# Values estimated by a neural network for materials that may not exist

With ML-r2SCAN with HSE06 band edges, we obtain for substitutional Ni on the Sc site in Sc3AlGa2Te3O18 in P1, #1 (remark: further charges may be stable) a (+1/0) donor level above the valence band of 1.05 eV.